According to ML-r²SCAN, the (103) surface of TbPdSi2 (Immm) has a workfunction of 4.0 eV.
According to ML-r²SCAN, the HfRh3/6H-SiC(0001) interface has an interfacial energy σ of 0.9 J m-2.
According to ML-r2SCAN with HSE06's shift, a-Si–Sc–Zr–O (15.4 at.% Si, 14.3 at.% Sc, 6.1 at.% Zr and 64.3 at.% O) (remark: a learned potential made the glass; this method failed a lab check) has an estimated E_g (Tauc) of 5.7 eV.
According to ML-r2SCAN+rVV10, a-Ta–Al–O–N (25.7 at.% Ta, 10 at.% Al, 34.7 at.% O and 29.6 at.% N) (remark: a learned potential made the glass) has a density ρ of 7.8 g/cm3.
According to ML-r²SCAN, trigonal Ti6Al2N (P-3m1) has a room-temperature resistivity of 101 micro-ohm cm.
According to ML-r²SCAN, BaRhF5 (C2/c) has an electron effective mass of 2.1 mₑ.
At the ML-r2SCAN+rVV10 level, monoclinic PtS2Br2 (C2/m) shows an E_form of -0.3 eV atom⁻¹.
At the ML-r2SCAN+rVV10 level, the orthorhombic palladium monosilicide (011)/cubic rubidium selenide (110) interface (remark: this method failed a lab check) shows an ideal work of separation of 0.9 J m-2.
At the ML-r2SCAN+rVV10 level, a-In–Sn–Mg–Te–O (14 at.% In, 10.5 at.% Sn, 9.7 at.% Mg, 4.7 at.% Te and 61.1 at.% O) (remark: a learned potential made the glass) shows a density ρ of 5.9 g/cm3.
At the ML-r²SCAN level, monoclinic SrCu9Sn4 (Cm) shows a shear elastic modulus of 46 GPa.
According to ML-r²SCAN, Y2CoBiGa4 (Amm2) has a plasma frequency of 2.8 eV.
At the ML-BEEF-vdW, on RPBE's structures level, a (113)-oriented orthorhombic MnZnB surface (Cmcm) shows an adsorption energy ΔE_H calculated with the BEEF-vdW functional of -0.3 eV.
According to ML-r²SCAN, amorphous FeCrWNb alloy (atomic ratio Fe:Cr:W:Nb = 37:30:17:16) (remark: a learned potential made the glass) has a formation energy of 0.4 eV atom⁻¹.
At the ML-r²SCAN level, a (0001)-oriented hexagonal Nb3As2Se2 surface (P6_3/mmc) shows a workfunction of 5.7 eV.
According to ML-r2SCAN+rVV10, a (11-20)-oriented rhombohedral MgMnTi2O6 surface (R3) has a valence band maximum below the vacuum level of 5.7 eV.
At the ML-r²SCAN level, cubic NaPd3O4 (Pm-3n) shows a plasma frequency of 2.6 eV.
At the ML-HSE level, a nitrogen atom occupying a tellurium lattice site in trigonal Ba2Zn2O2SeTe (P3m1) (remark: further charges may be stable) shows a (0/-1) defect level above the top of the valence band of 0.7 eV.
According to ML-r²SCAN, tetragonal Ag5ZnGa (P4/mmm) has a shear elastic modulus of 23 GPa.
At the ML-r2SCAN+rVV10 level, amorphous Ga54La29Nb17 oxide (remark: a learned potential made the glass) shows a formation energy of -2.7 eV atom⁻¹.
According to ML-RPBE, a (110)-oriented cubic Mg8Ni7RuCr8Cd8 surface (F-43m) has a RPBE-calculated oxygen adsorption energy ΔE_O* of -1.4 eV.
At the ML-HSE level, triclinic Gd6Lu2Mg3Al2Ni3O24 (P-1) shows an estimated VBM–CBM gap of 2.5 eV.
According to ML-r²SCAN, O-doped W at 550 K has a free energy of grain boundary segregation of -3.2 eV.
According to ML-r2SCAN with HSE06 band edges, the ErPt2/InGaAs2(110) interface (remark: this method failed a lab check; 4f levels left out) has an electron injection barrier of -0.1 eV.
At the ML-r2SCAN+rVV10 level, Fm-3m LiI(100) on Cmcm ZrTe5(010) (remark: this method failed a lab check) shows an ideal work of separation of 0.2 J m-2.